| Compound | Space group | System | Functional | Remark | Result |
|---|---|---|---|---|---|
| LaSc₀.₂₅Al₀.₇₅O₃/SrSnO₃, coherently strained to (001)-oriented SrTiO₃ | - | - | an ML model of a dielectric-dependent hybrid + SOC | this method failed a lab check | VBO (LaAl₀.₇₅Sc₀.₂₅O₃ relative to SrSnO₃) 0.7 eV |
| Zn3AgW3O12 | Cm | - | ML-r²SCAN | - | B0 130 GPa |
| CoAl on Ge(001) | - | - | ML-r²SCAN | - | interface energy 1.4 J m-2 |
| orthorhombic Al₂SiO₅ | Cmc2₁ | interchange of one Al atom and one Si atom, charge: 0 | ML-r²SCAN | - | energy cost of swapping two nearby atoms 1.1 eV |
| a-Si₀.₆₇Ca₀.₂₁La₀.₁₂O₁.₇₃ | - | - | ML-r²SCAN+rVV10 | a learned potential made the glass | modulus of elasticity in tension 69 GPa |
| tetragonal Co₄Al₆O₅ | P4/nmm | - | ML-r²SCAN+U+rVV10 | - | B0 156 GPa |
| trigonal Ga₂SiN₃ | P31m | (202̄1) slab | ML-r²SCAN | - | *HCOO adsorption energy ΔE from r2SCAN -2.3 eV |
| y-Y₂Si₂O₇ | - | point defect H_O, growth conditions giving the lowest defect formation energy | ML-r²SCAN with HSE06 band edges | further charges may be stable | formation energy with the Fermi level at midgap 1.2 eV |
| monoclinic AgPd₂Rh | P2/m | - | ML-r²SCAN | - | formation energy from the elements 0.0 eV/atom |
| tetragonal In₆Mg₄Ge₂O₁₇ | I4₁/a | - | ML-r²SCAN+rVV10 | - | shear modulus 69 GPa |
| monoclinic Ni₇Hf | C2/m | - | ML-r²SCAN | - | shear modulus 87 GPa |
| a-Ag₁₇Sb₂Se₈₁ | - | - | ML-r²SCAN+rVV10 | a learned potential made the glass | formation energy E_f 0.1 eV/atom |
| monoclinic ZnBa₅Ge₃O₁₂ | Cc | - | ML-r²SCAN0 | without LO-TO splitting | highest Γ-point phonon frequency 817 cm-1 |
| TiBa gate on a-ZrO₂ | - | - | ML-r²SCAN | a learned potential made the glass; this method failed a lab check | gate electrode EWF 3.6 eV |
| orthorhombic MoCaTeO₆ | P2₁2₁2 | (012) slab | an ML model of the study of adsorption in HSE06 (starting from r²SCAN's structures) | - | HSE06 adsorption energy of H 0.0 eV |
| β-In₀.₂₅Al₀.₇₅GaO₃/β-Al₀.₇₅In₀.₅Ga₀.₇₅O₃, coherently strained to (2̄01)-oriented β-Ga₂O₃ | - | - | an ML model of a dielectric-dependent hybrid + SOC | this method failed a lab check | VBO (β-Al₀.₇₅In₀.₂₅GaO₃ relative to β-Al₀.₇₅In₀.₅Ga₀.₇₅O₃) -0.3 eV |
| ZnS₀.₂₅Se₀.₄₃₇₅Te₀.₃₁₂₅/GaP₀.₂₅As₀.₇₅, coherently strained to (110)-oriented InP | - | - | ML-HSE06 + SOC | this method failed a lab check | CBO (GaAs₀.₇₅P₀.₂₅ relative to ZnS₀.₂₅Se₀.₄₃₇₅Te₀.₃₁₂₅) -0.4 eV |
| Zn₂SnO₄(100) (Imma) [spinel (110)]/MoSe₂(0001) (P6₃/mmc) interface | - | - | ML-r²SCAN+rVV10 with HSE06 band edges | - | VBO (Zn₂SnO₄ relative to MoSe₂) -1.4 eV |
| hexagonal FeNi₆O₇ | P6₃/mmc | (112̄4) slab | ML-r²SCAN+U | - | ionisation energy 4.2 eV |
| monoclinic TiMg₃O₅ | C2/c | (101̄) slab, from the bulk band edges | ML-r²SCAN | - | ionisation energy 6.0 eV |
| orthorhombic PuHgTlSe₃ | Cmcm | - | ML-r²SCAN+rVV10 | - | mh* 1.5 mₑ |
| InN(101̄0) (P6₃mc)/CaPtO₃(010) (Cmcm) interface | - | - | ML-r²SCAN+rVV10 with HSE06 band edges | - | VBO (InN relative to CaPtO₃) 0.6 eV |
| monoclinic Ge₂ZrO₄ | C2/m | - | ML-r²SCAN | - | formation energy from the elements -2.2 eV/atom |
| Ca | Im-3m | dilute Te solute | ML-r²SCAN | - | solution energy referenced to the solute's elemental chemical potential -2.4 eV |